Surrogate-model predictions

beta-Ga2O3 (space group C2/m), Li on Ga's site next to P on O's site / surrogate hybrid DFT (HSE06) (remark: shallow levels aren't counted) / trap level Et − Ev (5+/3+): 1.69 eV
baddeleyite-type hafnium dioxide, hafnium vacancy neighboring indium substituting for hafnium / surrogate hybrid DFT (HSE06) (remark: shallow levels aren't counted) / trap level Et − Ev (3-/5-): 2.44 eV
rutile SnO2 (space group P42/mnm), Mo on Sn's site next to a vacancy of O / surrogate hybrid DFT (HSE06) (remark: shallow levels aren't counted) / trap level Et − Ev (2+/1+): 2.27 eV
zincite (zinc monoxide), interstitial iron atom neighboring fluorine substituting for oxygen / ML-estimated hybrid DFT (HSE06) / pair binding energy (EF = Ev + Eg/2, > 0 is attractive): -0.58 eV
ZB indium monophosphide, cadmium substituting for indium neighboring silver substituting for indium / ML-predicted hybrid DFT (HSE06) / pair binding energy (n-type limit, EF = Ec, > 0 is attractive): -0.58 eV
corundum (aluminium oxide), aluminum self-interstitial neighboring scandium substituting for aluminum / ML-predicted hybrid DFT (HSE06) (remark: shallow levels aren't counted) / trap depth Ec − Et (2+/1+): 2.57 eV
zincblende gallium monophosphide, interstitial oxygen atom neighboring a phosphorus vacancy / estimated hybrid DFT (HSE06) / pair binding energy (V_P^1- + O_i^0 → (V_P–O_i)^1-, > 0 is attractive): 1.32 eV
cubic scandium(III) oxide, fluorine substituting for oxygen neighboring silver substituting for scandium / ML-predicted hybrid DFT (HSE06) / pair binding energy (Ag_Sc^1- + F_O^1+ → (Ag_Sc–F_O)^0, > 0 is attractive): 0.78 eV
c-elemental silicon, interstitial vanadium atom neighboring a substitutional platinum dopant / ML-hybrid DFT (HSE06) / pair binding energy (Pt_Si^1- + vanadium_i^1+ → (Pt_Si–vanadium_i)^0, > 0 is attractive): 1.47 eV
gallium(III) antimonide-I, interstitial lithium atom neighboring lanthanum substituting for gallium / ML-hybrid DFT (HSE06) / pair binding energy (La_Ga^0 + Li_i^1+ → (La_Ga–Li_i)^1+, > 0 is attractive): 0.15 eV
zinc-blende GaAs (space group F-43m), Re on Ga's site next to a vacancy of As / ML-predicted hybrid DFT (HSE06) / pair binding energy (neutral pair from neutral constituents, > 0 is attractive): 1.27 eV
monoclinic ZrO2 (space group P21/c), Se on O's site next to Ti on Zr's site / ML-predicted hybrid DFT (HSE06) (remark: shallow levels aren't counted) / trap level Et − Ev (6+/4+): 0.4 eV
LiTaO3 (space group R3c), As migration by the interstitial mechanism, rhombohedral, charge +1 / ML-DFT (r2SCAN) / migration barrier: 0.96 eV
wurtzite aluminium nitride (space group #186), titanium substituting for aluminum neighboring bromine substituting for nitrogen / surrogate hybrid DFT (HSE06) (remark: shallow levels aren't counted) / trap level Et − Ev (1+/0): 4.72 eV
carbon (space group #227), substitutional tin dopant neighboring a substitutional platinum dopant / ML-estimated hybrid DFT (HSE06) / pair binding energy (Pt_C^1+ + Sn_C^0 → (Pt_C–Sn_C)^1+, > 0 is attractive): 1.04 eV
4H-carborundum, interstitial chromium atom neighboring beryllium substituting for silicon / estimated hybrid DFT (HSE06) / pair binding energy (neutral pair from neutral constituents, > 0 is attractive): 5.29 eV
α-quartz SiO2 (space group P3221), Fe on Si's site next to a vacancy of Si / estimated hybrid DFT (HSE06) (remark: shallow levels aren't counted) / trap level Et − Ev (2+/1+): 0.29 eV
hafnium zirconate (space group #7), manganese substituting for hafnium neighboring carbon substituting for zirconium, atomically ordered alloy / ML-predicted hybrid DFT (HSE06) / pair binding energy (n-type limit, EF = Ec, > 0 is attractive): -0.98 eV
HfSiO4 (space group I41/amd), La on Si's site next to Sn on Hf's site / ML-estimated hybrid DFT (HSE06) (remark: shallow levels aren't counted) / trap level Et − Ev (2+/1+): 0.36 eV
2H-WSe2 (space group P63/mmc), Nb on W's site next to interstitial K / ML-hybrid DFT (HSE06) / pair binding energy (Nb_W^1- + K_i^1+ → (Nb_W–K_i)^0, > 0 is attractive): 0.39 eV
ceria (cerium(IV) oxide), interstitial iron atom neighboring rhenium substituting for cerium / ML-predicted hybrid DFT (HSE06) / pair binding energy (Re_Ce^1+ + Fe_i^0 → (Re_Ce–Fe_i)^1+, > 0 is attractive): 0.99 eV
rocksalt magnesium monoxide, Sb_i migration, q=+3 / ML-estimated DFT (r2SCAN) / migration barrier: 2.27 eV
sinoite (disilicon dinitride oxide), phosphorus substituting for silicon neighboring lutetium substituting for silicon / ML-predicted hybrid DFT (HSE06) (remark: shallow levels aren't counted) / trap level Et − Ev (2-/4-): 6.55 eV
sphalerite (zinc(II) sulfide), strontium substituting for zinc neighboring silver substituting for zinc / ML-hybrid DFT (HSE06) (remark: shallow levels aren't counted) / trap level Et − Ev (1+/0): 0.05 eV